Machine-learning estimates, not calculations

At the ML-predicted HSE06 level, one Ni atom in an interstitial position as a nearest neighbour of In at a site normally held by W in bulk 2H-WS2 shows an energy released by the reaction In_W(-2) + Ni_i(+1) → In_W–Ni_i(-1) of 1.18 eV.
According to estimated HSE06, Sc on Ga's site next to a vacancy of Ga in zinc-blende GaAs has a charge-neutral pair binding energy of 0.14 eV.
At the ML-HSE06 level, O substituting for N and a single Ba atom replacing Ga side by side in wurtzite GaN (space group P63mc) shows a fixed-charge binding energy (q = +1) of 0.95 eV.
At the ML-HSE06 level, an extra, interstitial Co atom beside Ga at a Be site in wurtzite BeO shows a binding energy of the complex formed via Ga_Be(-1) + Co_i(+1) → Ga_Be–Co_i(0) of 2.04 eV.
According to surrogate HSE06, the Si_Al-K_i complex in rhombohedral LaAlO3 has a complex binding energy for total charge +2 of -0.01 eV.
At the surrogate HSE06 level, the Nb_Mg-Co_i pair in rock-salt MgO shows a complex binding energy, Nb_Mg(0) + Co_i(0) → Nb_Mg–Co_i(0) of 0.91 eV.
According to ML-HSE06, the Cl_i-F_i complex in hafnon, HfSiO4 has an energy released by the reaction Cl_i(0) + F_i(-1) → Cl_i–F_i(-1) of 0.65 eV.
At the ML-estimated HSE06 level, a F interstitial paired with an extra, interstitial Fe atom in zinc-blende CdTe shows a binding energy evaluated at the valence band's top of 0.42 eV.
At the ML-estimated HSE06 level, an extra H atom between lattice sites with an extra Co atom between lattice sites as its nearest neighbour in diamond cubic Si shows a binding energy of the neutral pair of 1.71 eV.
At the estimated HSE06 level, a complex of a Cl_C substitution and a Sc_Si substitution in 4H-SiC shows a binding energy when E_F lies at mid-gap of 2.28 eV.
According to ML-estimated HSE06, a Fe_Sc substitution paired with an extra, interstitial Fe atom in bixbyite Sc2O3 has a binding energy (positive if they attract) (Fe_Sc(-2) + Fe_i(0) → Fe_Sc–Fe_i(-2)) of 0.86 eV.
According to ML-estimated HSE06, the H interstitial next to one Fe atom in place of a host Si atom in α-quartz SiO2 has a binding energy associated with Fe_Si(-1) + H_i(-1) → Fe_Si–H_i(-2) of -0.78 eV.
According to ML-HSE06, an extra Co atom between lattice sites and B on the Si sublattice on neighbouring sites in orthorhombic Si2N2O has a stabilization energy of the pair in B_Si(-1) + Co_i(0) → B_Si–Co_i(-1) of 0.43 eV.
According to surrogate HSE06, the P_Cu-Y_Cu pair in cuprite Cu2O has a binding energy associated with P_Cu(0) + Y_Cu(+2) → P_Cu–Y_Cu(+2) of 0.6 eV.
According to ML-estimated HSE06, Ti at a site normally held by Hf paired with Ta occupying one Hf site at nearest-neighbour distance in monoclinic HfO2 (space group P21/c) has a charge-conserving binding energy for Ta_Hf(-1) + Ti_Hf(-1) → Ta_Hf–Ti_Hf(-2) of 0.01 eV.
At the ML-predicted HSE06 level, the first-neighbour pair formed by the Zr_Ce substitutional defect and the Ti_Ce substitutional defect in fluorite CeO2 shows a fixed-charge binding energy for Ti_Ce(0) + Zr_Ce(0) → Ti_Ce–Zr_Ce(0) of 0.29 eV.
At the estimated HSE06 level, one Be atom in place of a host Ga atom next to Ti at a site normally held by In in InGaZnO4 (space group P2/m) (an ordered alloy) shows a binding energy in the neutral charge state of 2.55 eV.
At the estimated HSE06 level, the Ti_Al-Li_i pair in α-Al2O3 shows a complex binding energy for total charge +2 of -0.38 eV.
At the ML-HSE06 level, C on Ge's site next to O on Ge's site in alpha-Ge shows a neutral complex dissociation energy of 0.82 eV.
According to ML-HSE06, Li replacing a Ga atom paired with Si in place of one Ga atom in CuAu-I ordered InGaAs2 (space group P-4m2) (an ordered alloy) has a stabilization energy of the pair in Li_Ga(-2) + Si_Ga(+1) → Li_Ga–Si_Ga(-1) of 0.6 eV.
At the estimated HSE06 level, a single Ca atom replacing Ga with interstitial Cu as its nearest neighbour in beta-Ga2O3 (space group C2/m) shows an association energy for Ca_Ga(0) + Cu_i(+2) → Ca_Ga–Cu_i(+2) of 0.53 eV.
According to ML-estimated HSE06, Si substituting for Zn next to Ca substituting for Zn in wurtzite ZnO (space group P63mc) has a binding energy of the neutral pair of 0.14 eV.
According to ML-HSE06, one Ta atom in place of a host Zr atom and B at a site normally held by Zr on neighbouring sites in monoclinic ZrO2 has a binding energy associated with B_Zr(+1) + Ta_Zr(+1) → B_Zr–Ta_Zr(+2) of 0.1 eV.
At the ML-estimated HSE06 level, C substituting for Se next to a N_Se substitution in 2H-WSe2 shows a defect-pair binding energy for C_Se(-1) + N_Se(-1) → C_Se–N_Se(-2) of -0.28 eV.